Surrogate-model predictions

Q: What does ML-estimated r2SCAN+rVV10 give for a fcc Rh(111)/ε-Cu₁₅Si₄(100) stack?
A: The work of separation (WoS) is 3.93 J m-2.

Q: What does ML-estimated r2SCAN+rVV10 give for a rhombohedral Ni₃Se₂(101̄1)/cubic HfN(100) stack?
A: The work of separation (WoS) is 1.91 J m-2.

Q: What does ML-estimated r2SCAN+rVV10 give for a TiO₂(110) (P4₂/mnm)/half-Heusler HoNiSb(110) stack?
A: The work of separation (WoS) is 1.54 J m-2.

Q: What does ML-estimated r2SCAN+rVV10 give for a cubic LaNi₂(100)/orthorhombic LaRh(010) stack?
A: The work of separation (WoS) is 1.87 J m-2.

Task: estimate the ML-estimated r2SCAN+rVV10 result for Pnma TiSi(001) on Pmn21 AgCu2PS4(010) (remark: this method failed a lab check: work of separation).
Answer: work of separation (WoS) 1.2 J m-2

Q: What does ML-estimated r2SCAN+rVV10 give for a tetragonal Ta₂Si(101)/hexagonal NbN(101̄1) stack?
A: The work of separation (WoS) is 4.32 J m-2.

Task: estimate the ML-estimated r2SCAN+rVV10 result for C2/m MgMoO4(110) on P63mc BeO(10-10).
Answer: work of separation (WoS) 0.72 J m-2

Task: estimate the ML-estimated r2SCAN+rVV10 result for a rhombohedral Y₂C(0001)/rhombohedral Zr₃O(0001) stack.
Answer: work of separation (WoS) 2.48 J m-2

Q: What does ML-estimated r2SCAN+rVV10 give for a rhombohedral GaF₃(011̄2)/orthorhombic PbBr₂(001) stack?
A: The work of separation (WoS) is 0.32 J m-2.

Task: estimate the ML-estimated r2SCAN+rVV10 result for the interface between Ca(001) and β-silicon nitride-type Si₃N₄(101̄0) (remark: this method failed its lab check).
Answer: interfacial cleavage energy 2.04 J m-2

Task: estimate the ML-estimated r2SCAN+rVV10 result for a bcc Cs(110)/half-Heusler LiZnN(110) stack (remark: this method failed a lab check: work of separation).
Answer: work of separation (WoS) 0.44 J m-2

Task: estimate the ML-estimated r2SCAN+rVV10 result for a trigonal HfTe₂(0001)/tetragonal Ti₄O₅(101) stack.
Answer: work of separation (WoS) 1.53 J m-2

Task: estimate the ML-estimated r2SCAN+rVV10 result for an orthorhombic Ag₂BaSnS₄(001)/β-CdUO₄(010) stack.
Answer: work of separation (WoS) 0.48 J m-2

Q: What does ML-estimated r2SCAN+rVV10 give for a cubic YZn(110)/fcc Au(110) stack?
A: The work of separation (WoS) is 3.22 J m-2.

Task: estimate the ML-estimated r2SCAN+rVV10 result for a trigonal SrMg₂Bi₂(101̄1)/trigonal Ce₂N₂Se(011̄1) stack.
Answer: work of separation (WoS) 0.82 J m-2

Task: estimate the ML-estimated r2SCAN+rVV10 result for the interface between Nb(110) and Pd₂Si(112̄1) (remark: this method has passed no lab check, and failed one on pairs that react).
Answer: interfacial cleavage energy 3.75 J m-2